Read every value below as a machine-learned estimate of what the stated method would give, not as a calculation or measurement. Some random noise has been added.

In the ML-predicted HSE06 description of As on the O sublattice next to Cu at an interstitial site in tetragonal SrTiO3 (remark: all defects neutral), the defect-defect binding energy is about 3.15 eV.
Modelling the nearest-neighbour pair of one As atom in place of a host O atom and interstitial Hf in crystalline InGaZnO4, with Ga and Zn ordered in rows with ML-predicted HSE06, one finds that the neutral-state binding energy is 2.5 eV.
Evaluating the neutral-pair binding energy (positive when the pair is more stable than its separate neutral parts) for a pair of adjacent defects in monolayer MoTe2 comprising a single Cu adatom and the F_Mo substitutional defect with ML-predicted HSE06 gives 2.7 eV.
For Cl occupying one S site and the Y-on-Zn substitution side by side in ZnS (F-43m), we find the ML-predicted HSE06 binding energy (cost of moving the two defects far apart, all species neutral) to be about 0.2 eV.
If ML-predicted HSE06 is used for InGaAs2 (P-4m2) containing a vacancy on the Ga sublattice and Bi on the As sublattice as nearest neighbours, the resulting neutral complex binding energy is 1.01 eV.
At the ML-predicted HSE06 level, the complex binding energy (sum of the two neutral formation energies minus that of the neutral pair) for a complex of an interstitial F atom and Hf at a site normally held by Be at nearest-neighbour separation in BeO is about 7.6 eV.
Going by ML-predicted HSE06, the binding energy (drop in energy from two distant neutral defects to one neutral pair) for an interstitial S atom as a nearest neighbour of Zn on the Hf sublattice in HfZrO4 should be about 3.4 eV.
Modelling Al2O3 (R-3c) containing a single N interstitial and Nb substituting for Al as nearest neighbours (remark: all defects neutral) with ML-predicted HSE06, one finds that the defect-pair binding energy is 5.8 eV.
The defect-pair binding energy that ML-predicted HSE06 assigns to the Br-on-O substitution and one Pt atom in an interstitial position in adjacent positions in the rutile GeO2 lattice (remark: all defects neutral) is about -0.4 eV.
With ML-predicted HSE06, the pair binding energy (energy of the isolated neutral defects minus that of the neutral pair) for the vanadium-on-Si substitution next to a single Sb atom replacing N in Si3N4 is 0.79 eV.
The predicted pair binding energy (energy of the isolated neutral defects minus that of the neutral pair) for the nearest-neighbour configuration of the Si-on-Mo substitution and the V_Mo defect in bulk 2H-MoS2, using ML-predicted HSE06, is 1.19 eV.
The pair stabilization energy (energy saved by combining two neutral defects into a neutral complex) that ML-predicted HSE06 assigns to an interstitial Ag atom next to the H_O substitutional defect in TiO2 (P42/mnm) is 2.8 eV.
For interstitial N captured by a vacant O site in InGaZnO4, the pairing energy (isolated neutral defects minus neutral pair, positive if bound) expected from ML-predicted HSE06 is about 4.75 eV.
As for the nearest-neighbour configuration of the Pt_i defect and the Sc-on-Zn substitution in ZnO, the binding energy (neutral pair relative to its separate neutral parts, positive if bound) with ML-predicted HSE06 comes out at 1.0 eV.
For a system consisting of the first-neighbour pair formed by the N interstitial and Fe at an interstitial site in α-Al2O3, the ML-predicted HSE06 pair dissociation energy (energy needed to split the neutral pair into isolated neutral defects) is 5.4 eV.
